Calculated results with some random noise added

Calculations on a single La atom replacing Al immediately neighbouring Si substituting for Al in alpha-Al2O3 with approximate HSE06 yield an association energy for La_Al(0) + Si_Al(-1) → La_Al–Si_Al(-1) of 0.46 eV.
With approximate HSE06, we obtain for the Nb_Hf-F_i complex in monoclinic HfO2 (remark: Nb_Hf–F_i can rearrange into a lower defect; the host may rearrange around F_i(0); F_i can rearrange into a lower defect) a reaction energy gain for Nb_Hf(+1) + F_i(0) → Nb_Hf–F_i(+1) of -0.3 eV.
With approximate HSE06, we obtain for a nearest-neighbor pair of a carbon atom at an interstitial site and gallium substituting for silicon in silicon a binding energy (positive if they attract) (between neutral defects) of 0.71 eV.
With approximate HSE06, we obtain for Sn on Si's site next to interstitial Na in alpha-quartz SiO2 [P3221] a binding energy (positive if they attract) (Sn_Si(-1) + Na_i(+1) → Sn_Si–Na_i(0)) of 1.67 eV.